# ML estimates for known or invented materials

At the ML-r2SCAN+rVV10 with HSE06 band edges level, niobium(110)/calcium tungstate (001) (scheelite type) shows a barrier height ΦBn of 1.1 eV.
According to ML-r2SCAN+rVV10 with HSE06 band edges, palladium(001)/tantalum pentoxide (111) (B-type pentoxide type) has a barrier height ΦBn of 1.6 eV.
According to ML-r2SCAN+rVV10 with HSE06 band edges, copper(111)/lithium oxide (110) (antifluorite type) has a barrier height ΦBn of 3.7 eV.
At the ML-r2SCAN+rVV10 with HSE06 band edges level, tin(100)/aluminum nitride (10−10) (wurtzite type) shows a barrier height ΦBn of 2.6 eV.
According to ML-r2SCAN+rVV10 with HSE06 band edges, rhodium(001)/tantalum pentoxide (100) (B-type pentoxide type) has a barrier height ΦBn of 1.4 eV.
According to ML-r2SCAN+rVV10 with HSE06 band edges, tin(100)/zirconium silicate (100) (zircon type) has a barrier height ΦBn of 1.9 eV.
According to ML-r2SCAN+rVV10 with HSE06 band edges, Pt(001) on YAlO3(001) (orthorhombic perovskite structure) has a barrier height ΦBn of 4.2 eV.
According to ML-r2SCAN+rVV10 with HSE06 band edges, antimony(0001)/Hf-terminated strontium hafnate (101) (orthorhombic perovskite type) has a barrier height ΦBn of 3.4 eV.
At the ML-r2SCAN+rVV10 with HSE06 band edges level, titanium aluminide (101)/lithium fluoride (001) (rock salt type) shows a barrier height ΦBn of 5.2 eV.
At the ML-r2SCAN+rVV10 with HSE06 band edges level, Pt3Sn(111) on SiC(110) (zinc blende structure) shows a barrier height ΦBn of 0.9 eV.
According to ML-r2SCAN+rVV10 with HSE06 band edges, titanium aluminide (101)/hafnium oxide (100) (polar orthorhombic hafnia structure) has a barrier height ΦBn of 1.6 eV.
According to ML-r2SCAN+rVV10 with HSE06 band edges, copper(001)/indium oxide (01−12) (corundum structure) has a barrier height ΦBn of -0.1 eV.